# Learned estimates of DFT results for materials that may not exist (not first-principles results)

| formula | method | remark | result |
|---|---|---|---|
| Y0.5Bi0.5GaO3/bismuth scandate grown on Sr0.5Pb0.5Zr0.5Sn0.5O3(001) | an ML model of a dielectric-dependent hybrid + SOC | this method failed a lab check | valence band offset ΔEv (positive if lower in the second layer) 0.02 eV |
| In0.25Al0.75N/zinc oxide grown on GaN(0001) | ML-HSE06 + SOC | this method failed a lab check | conduction band offset ΔEc (positive if lower in the first layer) -0.48 eV |